Properties predicted by machine learning for materials that may not exist.

## Pt5AgZn4 (space group P4/mmm)
ML-r2SCAN results
N(E_F): 0.259 per eV per atom

## CoPd3 (space group Pmm2)
ML-r2SCAN results
N(E_F): 0.89 per eV per atom

## CuCrTeO6 (space group Pnn2, #34)
ML-r2SCAN results
N(E_F): 0.147 per eV per atom

## ZrMo6 (space group R-3, #148)
ML-r2SCAN results
N(E_F): 0.549 per eV per atom

## NbCu8Al3 (space group R3m, #160)
ML-r2SCAN results
N(E_F): 0.368 per eV per atom

## V2Rh5ZnB2 (space group P4/mbm, #127)
ML-r2SCAN results
N(E_F): 0.476 per eV per atom

## Ni2SnSi (space group P21/m, #11)
ML-r2SCAN results
N(E_F): 0.331 per eV per atom

## Zr5Ru4Al (space group P4/mmm, #123)
ML-r2SCAN results
N(E_F): 0.311 per eV per atom

## Cr3Co4Ge4 (space group Immm, #71)
ML-r2SCAN results
N(E_F): 0.516 per eV per atom

## Hf2Ru5AlB2 (space group P4/mbm, #127)
ML-r2SCAN results
N(E_F): 0.554 per eV per atom

## Ca2CuAgAs2P2 (space group P3m1)
ML-r2SCAN results
N(E_F): 0.130 per eV per atom

## Al3B4Sn (space group Im-3m)
ML-r2SCAN results
N(E_F): 0.239 per eV per atom